# Approximate values from a learned model for possibly hypothetical materials

| compound | functional | remark | work of separation [J/m²] |
|---|---|---|---|
| P4/nmm SnO(001) on Pnnm RuSb2(010) | ML-r2SCAN+rVV10 | this method failed a lab check | 0.51 |
| P63/mmc Ru2B3(10-10) on R-3m CuRhO2(11-20) | ML-r2SCAN+rVV10 | this method failed a lab check | 3.07 |
| CdZnTe2(100) [zincblende (110)]/OsP2(010) stack, fit 2 | ML-r2SCAN+rVV10 | this method failed a lab check | 0.91 |
| Ru(0001)/trigonal SiO2(10-10) stack | ML-r2SCAN+rVV10 | this method failed a lab check | 2.64 |